ML-r2SCAN meta-GGA predicts that amorphous Al71Cu15Fe14 (at.%) (remark: a learned potential made the glass) has an E_form of 0.0 eV atom⁻¹.
ML-r2SCAN meta-GGA predicts that amorphous Co46Ni17Si24B13 (at.%) (remark: a learned potential made the glass) has an E_form of -0.2 eV atom⁻¹.
ML-r2SCAN+rVV10 gives amorphous In2O3–ZnO–MgO–WO3 (39.9 mol% In2O3, 23.8 mol% ZnO, 18.2 mol% MgO, 18.2 mol% WO3) (remark: a learned potential made the glass) an E_form of -2.0 eV atom⁻¹.
ML-r2SCAN+rVV10 gives amorphous Si81Al12Y7 oxide (remark: a learned potential made the glass) an E_form of -3.0 eV atom⁻¹.
ML-r2SCAN+rVV10 gives amorphous Ag27S21W8Te44 (remark: a learned potential made the glass) an E_form of 0.0 eV atom⁻¹.
ML-r2SCAN+rVV10 gives amorphous Zr62Y28Hf10 oxide (remark: a learned potential made the glass) an E_form of -3.7 eV atom⁻¹.
ML-r2SCAN+rVV10 predicts that amorphous Al0.37Si0.36Y0.27O0.67N0.67 (remark: a learned potential made the glass) has an E_form of -2.3 eV atom⁻¹.
ML-r2SCAN+rVV10 predicts that amorphous Ag32Ta3Te65 (at.%) (remark: a learned potential made the glass) has an E_form of 0.0 eV atom⁻¹.
ML-r2SCAN+rVV10 gives amorphous Sb27Se67Te6 (remark: a learned potential made the glass) an E_form of -0.1 eV atom⁻¹.
ML-r2SCAN+rVV10 gives amorphous GeO2-TiO2 (molar ratio 57:43) (remark: a learned potential made the glass) an E_form of -2.4 eV atom⁻¹.
ML-r2SCAN+rVV10 predicts that amorphous Ge18Si21Sb10Te51 (at.%) (remark: a learned potential made the glass) has an E_form of 0.1 eV atom⁻¹.
ML-r2SCAN+rVV10 gives amorphous Zn77Si19Mg4 oxide (remark: a learned potential made the glass) an E_form of -2.0 eV atom⁻¹.
ML-r2SCAN+rVV10 gives amorphous Ga36In36Ge13Te15 (at.%) (remark: a learned potential made the glass) an E_form of 0.0 eV atom⁻¹.
ML-r2SCAN+rVV10 gives amorphous Ge30Sb34Se36 (at.%) (remark: a learned potential made the glass) an E_form of 0.0 eV atom⁻¹.
ML-r2SCAN+rVV10 predicts that amorphous P0.65Si0.25Sc0.1O0.91N0.91 (remark: a learned potential made the glass) has an E_form of -1.7 eV atom⁻¹.
ML-r2SCAN+rVV10 predicts that amorphous HfO2–Ta2O5 (91.9 mol% HfO2, 8.1 mol% Ta2O5) (remark: a learned potential made the glass) has an E_form of -3.6 eV atom⁻¹.
ML-r2SCAN+rVV10 gives amorphous Ge20Sb6Se74 (at.%) (remark: a learned potential made the glass) an E_form of -0.1 eV atom⁻¹.
ML-r2SCAN+rVV10 gives amorphous Si48Al33B19 oxide (remark: a learned potential made the glass) an E_form of -2.9 eV atom⁻¹.
ML-r2SCAN+rVV10 predicts that amorphous Zn61Si39 oxide (remark: a learned potential made the glass) has an E_form of -2.3 eV atom⁻¹.
ML-r2SCAN+rVV10 predicts that amorphous SrO–TiO2 (65 mol% SrO, 35 mol% TiO2) (remark: a learned potential made the glass) has an E_form of -3.3 eV atom⁻¹.
ML-r2SCAN+rVV10 predicts that amorphous Hf0.68La0.32O1.02N0.55 (remark: a learned potential made the glass) has an E_form of -3.0 eV atom⁻¹.
ML-r2SCAN+rVV10 predicts that amorphous SiO2–La2O3–CaO (62.8 mol% SiO2, 16.3 mol% La2O3, 20.9 mol% CaO) (remark: a learned potential made the glass) has an E_form of -3.3 eV atom⁻¹.
ML-r2SCAN+rVV10 gives amorphous In2O3-SnO2-Ga2O3 (molar ratio 29.5:48.5:22) (remark: a learned potential made the glass) an E_form of -1.8 eV atom⁻¹.
ML-r2SCAN+rVV10 gives amorphous SiO2–CaO–Ta2O5 (63.8 mol% SiO2, 29.8 mol% CaO, 6.4 mol% Ta2O5) (remark: a learned potential made the glass) an E_form of -3.1 eV atom⁻¹.
ML-r2SCAN+rVV10 gives amorphous Si0.63Sr0.37O0.83N0.53 (remark: a learned potential made the glass) an E_form of -2.4 eV atom⁻¹.
ML-r2SCAN+rVV10 gives amorphous Hf0.48Si0.27B0.25O0.75N0.75 (remark: a learned potential made the glass) an E_form of -2.2 eV atom⁻¹.
ML-r2SCAN meta-GGA predicts that amorphous La38Ga29Ni33 (remark: a learned potential made the glass) has an E_form of -0.4 eV atom⁻¹.
ML-r2SCAN+rVV10 gives amorphous SnO2–Al2O3–In2O3–Ga2O3 (55.1 mol% SnO2, 26.8 mol% Al2O3, 12.3 mol% In2O3, 5.8 mol% Ga2O3) (remark: a learned potential made the glass) an E_form of -2.3 eV atom⁻¹.
ML-r2SCAN meta-GGA gives amorphous Co53Fe33Ta9B5 (at.%) (remark: a learned potential made the glass) an E_form of 0.1 eV atom⁻¹.
ML-r2SCAN meta-GGA gives amorphous Ga67Hf17B16 (at.%) (remark: a learned potential made the glass) an E_form of -0.1 eV atom⁻¹.
ML-r2SCAN+rVV10 gives amorphous Ge82Si18 oxynitride with 50% N (remark: a learned potential made the glass) an E_form of -1.1 eV atom⁻¹.
ML-r2SCAN meta-GGA predicts that amorphous Ru66Ti34 (at.%) (remark: a learned potential made the glass) has an E_form of -0.2 eV atom⁻¹.